Rough figures, taken from calculations and perturbed at random.

Q: What is the approximate HSE06 (Ansatz, unrelaxed, k points: 2) segregation energy from the bulk for sample 1 of the junction between amorphous Ti₀.₅₀Si₀.₅₀ and the underlying Si with one C atom in an interstice of the film (site 3, coordination shell of 1 Ti and 3 Si)? A: about -0.44 eV.
System: a calcium dopant on a gallium site neighboring an interstitial fluorine atom in wurtzite gallium mononitride (remark: Ca_Ga–F_i(0) can rearrange into a lower defect; Ca_Ga–F_i can rearrange into a lower defect; F_i can rearrange into a lower defect); functional: approximate HSE06; binding energy (positive if they attract) (between neutral defects): about 1.45 eV.
Using approximate r²SCAN (VASP, relaxed, k points: 4), we find that the shift of the electron barrier for B substituting for Si in plane 3 (site 2, 4 Si neighbors) at the a-Ni₀.₅₀Si₀.₅₀/Si interface, sample 1 is 0.4 eV.
Density functional theory with approximate r²SCAN puts the shift of the band offsets (In0.25Ga0.75As less GaAs) for Sb in place of As at the interface of In0.25Ga0.75As on GaAs(001) (1.56×10¹⁴ per cm²) at 0.02 eV.
For a system consisting of the Pt(Na) alloy at 550 K, the approximate r²SCAN free energy of segregation to grain boundaries is about -0.27 eV.
For a system consisting of a carbon dopant on an oxygen site neighboring an yttrium dopant on a hafnium site in hafnium dioxide (Pca2₁), the approximate PBE0 transition level above valence band (-2/-3) is 3.87 eV.
If you need the migration barrier (in all three dimensions) for V_Ge-mediated N_Ge diffusion in diamond-cubic germanium (doubly negative, unpaired electrons: 1) (remark: The search reached its limit of time before it had tried every likely hop, so a lower path is likelier than usual; r2SCAN's barrier changed by +0.30 eV from the smaller supercell to the larger, so it may not be converged in the cell's size; At the lowest form or the saddle a carrier is only weakly bound, and spreads over much of the supercell), approximate r²SCAN gives about 1.9 eV.
Based on approximate r²SCAN, the segregation energy (from the interior of Ge) for magnesium replacing germanium or silicon at the interface between the Ge layer and the Si₀.₂₅Ge₀.₇₅(001) substrate (1.59×10¹⁴ atoms/cm²) (remark: the alloy is an ordered stand-in) is estimated at 0.08 eV.
Modelling P63/mmc TaS2(0001) on Pnma GdScO3(001) (remark: this method failed a lab check: a barrier's change between two metals on one substrate; 4f levels left out) with approximate r²SCAN+rVV10 with HSE06 band edges, one finds that the hole barrier is about 1.9 eV.
The value we adopt for the approximate HSE06 binding energy (positive if they attract) (between neutral defects) of a zirconium dopant on a scandium site neighboring a scandium-site vacancy in bixbyite scandium(III) oxide is 3.52 eV.
